{"compound": "bilayer Ta₂PtS₆", "method": "ML-r2SCAN+rVV10", "remark": "this method failed a lab check", "work of separation [J/m²]": 0.34}
{"compound": "bilayer Sb₃Te₄", "method": "ML-r2SCAN+rVV10", "remark": "this method failed a lab check", "work of separation [J/m²]": 0.35}
{"compound": "bilayer RhTeCl", "method": "ML-r2SCAN+rVV10", "remark": "this method failed a lab check", "work of separation [J/m²]": 0.29}
{"compound": "bilayer NbNi₂Te₂", "method": "ML-r2SCAN+rVV10", "remark": "this method failed a lab check", "work of separation [J/m²]": 0.38}
{"compound": "bilayer SrO2Se6", "method": "ML-r2SCAN+rVV10", "remark": "this method failed a lab check", "work of separation [J/m²]": 0.31}
{"compound": "bilayer BSe", "method": "ML-r2SCAN+rVV10", "remark": "this method failed a lab check", "work of separation [J/m²]": 0.28}
{"compound": "bilayer Ta₂Te₃O₁₀", "method": "ML-r2SCAN+rVV10", "remark": "this method failed a lab check", "work of separation [J/m²]": 0.52}
{"compound": "bilayer TaMoTe₄", "method": "ML-r2SCAN+rVV10", "remark": "this method failed a lab check", "work of separation [J/m²]": 0.37}
{"compound": "bilayer SiP", "method": "ML-r2SCAN+rVV10", "remark": "this method failed a lab check", "work of separation [J/m²]": 0.25}
{"compound": "2L-Ga₂Si₂O₅(OH)₄ (SG 1)", "method": "ML-r2SCAN+rVV10", "remark": "this method failed a lab check", "work of separation [J/m²]": 0.37}
{"compound": "bilayer Mg(OH)₂", "method": "ML-r2SCAN+rVV10", "remark": "this method failed a lab check", "work of separation [J/m²]": 0.55}
{"compound": "bilayer As₂O₃", "method": "ML-r2SCAN+rVV10", "remark": "this method failed a lab check", "work of separation [J/m²]": 0.28}